These calculated values have been blurred a little, so none is exact

{"formula": "hafnium zirconate", "sg": "Pc", "case": "defect pair of a carbon dopant on an oxygen site and a tantalum dopant on a hafnium site, long-range-ordered alloy", "xc": "approximate hybrid DFT (HSE06)", "E_bind (energy cost of separating the pair) for neutral defects [eV]": 2.16}
{"formula": "baddeleyite-type hafnium(IV) oxide", "case": "defect pair of an aluminum dopant on a hafnium site and a tantalum dopant on a hafnium site", "xc": "approximate hybrid DFT (HSE06)", "E_bind (energy cost of separating the pair) for Fermi level in the middle of the gap [eV]": 0.44}
{"formula": "wurtzite aluminium nitride", "case": "interstitial nitrogen", "xc": "approximate hybrid DFT (HSE06)", "(+2/+1) charge transition level above the VBM [eV]": 0.39}
{"formula": "α-aluminum(III) oxide", "case": "defect pair of a carbon dopant on an oxygen site and a lanthanum dopant on an aluminum site", "xc": "approximate hybrid DFT (HSE06)", "remark": "C_O–La_Al(-2) has rearranged away from the named sites", "E_bind (energy cost of separating the pair) for (C_O-La_Al)^-2 formed from C_O^-2 + La_Al^0 [eV]": 0.24}
{"formula": "monoclinic zirconium(IV) oxide", "case": "defect pair of a hafnium dopant on a zirconium site and an yttrium dopant on a zirconium site", "xc": "approximate hybrid DFT (HSE06)", "E_bind (energy cost of separating the pair) for Fermi level at the conduction band minimum [eV]": -0.09}
{"formula": "diamond cubic elemental silicon", "sg": "Fd-3m", "case": "defect pair of substitutional gallium and substitutional platinum", "xc": "approximate hybrid DFT (HSE06)", "E_bind (energy cost of separating the pair) for (Ga_Si-Pt_Si)^+1 formed from Ga_Si^-1 + Pt_Si^+2 [eV]": 1.33}